Learned estimates of DFT results for real and hypothetical materials:

Within ML-DFT (r2SCAN), cubic ZnIrMnRu (F$\bar{4}$3m) is found to have a R(633 nm) of 60 %.

cubic SnNi$_{6}$Sc$_{12}$ (Im$\bar{3}$) was studied in ML-DFT (r2SCAN), where its R(633 nm) equals 53 %.

Within ML-DFT (r2SCAN), Si3Ni (Pm-3n) is found to have a R(633 nm) of 58 %.

Mg2Ni12Nb7 (P-6) was studied in ML-DFT (r2SCAN), where its R(633 nm) equals 58 %.

Within ML-DFT (r2SCAN), orthorhombic CoGa$_{2}$Sc$_{4}$Mg$_{15}$Y$_{4}$ (Pmn2$_{1}$) is found to have a R(633 nm) of 62 %.

Within ML-DFT (r2SCAN), tetragonal Ni$_{9}$Zr$_{2}$Hf$_{2}$Ge$_{4}$ (P4/mmm) is found to have a R(633 nm) of 54 %.

Within ML-DFT (r2SCAN), tetragonal La$_{5}$Ge$_{2}$Sn (I4/mcm) is found to have a R(633 nm) of 49 %.

trigonal PtBi$_{6}$ZnMgBa$_{4}$ (P$\bar{3}$m1) was studied in ML-r2SCAN+rVV10, where its R(633 nm) equals 41 %.

Within ML-DFT (r2SCAN), monoclinic Sr$_{7}$Zr$_{3}$Ge$_{2}$Ir$_{2}$Au$_{3}$ (C2/m) is found to have a R(633 nm) of 45 %.

Within ML-DFT (r2SCAN), orthorhombic Al$_{2}$Pd$_{2}$Cu (Pmmn) is found to have a R(633 nm) of 76 %.

Within ML-DFT (r2SCAN), hexagonal AlIrLa (P$\bar{6}$2m) is found to have a R(633 nm) of 51 %.

Ti2CrRuRh2Pd2 (P-4m2) was studied in ML-DFT (r2SCAN), where its R(633 nm) equals 59 %.